## Li4Ga3Al (space group R3)
ML-r2SCAN results
estimated band gap: 0.00 eV